LiSr2Co8Al6Si2 in P4/mmm / ML-r2SCAN, quasi-harmonic to first order / r²SCAN orientation-averaged coefficient of linear thermal expansion at 300 K: 13 ppm/°C
AcW3 in Fm-3m / ML-r2SCAN meta-GGA / average linear thermal expansion coefficient at 300 K: 9 ppm/°C
CoPb2 in I4/mcm, no. 140 / ML-r2SCAN, quasi-harmonic to first order / r²SCAN orientation-averaged coefficient of linear thermal expansion at 300 K: 22 ppm/°C
HfCr2BN2 in P-3m1, no. 164 / ML-r2SCAN, quasi-harmonic to first order / r²SCAN orientation-averaged coefficient of linear thermal expansion at 300 K: 7 ppm/°C
Ca3Rh2Bi3 in Cmcm / ML-r2SCAN, quasi-harmonic to first order / r²SCAN orientation-averaged coefficient of linear thermal expansion at 300 K: 16 ppm/°C
Ag2CdPbS4 in Pmn21, no. 31 / ML-r2SCAN meta-GGA / average linear thermal expansion coefficient at 300 K: 6 ppm/°C
SrRuSi in P4/nmm, no. 129 / ML-r2SCAN meta-GGA / average linear thermal expansion coefficient at 300 K: 11 ppm/°C
LaPb3O in P4/nmm / ML-r2SCAN meta-GGA / average linear thermal expansion coefficient at 300 K: 16 ppm/°C
FeGeSnP3 in R-3m / ML-r2SCAN meta-GGA / average linear thermal expansion coefficient at 300 K: 11 ppm/°C
TiAsTe4 in Cm, no. 8 / ML-r2SCAN, quasi-harmonic to first order / r²SCAN orientation-averaged coefficient of linear thermal expansion at 300 K: 17 ppm/°C
K4MgP2 in R3m, no. 160 / ML-r2SCAN+rVV10, quasi-harmonic to first order / r²SCAN orientation-averaged coefficient of linear thermal expansion at 300 K: 27 ppm/°C
Ba8Ca2Bi2Au2O9 in C2/c, no. 15 / ML-r2SCAN meta-GGA / average linear thermal expansion coefficient at 300 K: 14 ppm/°C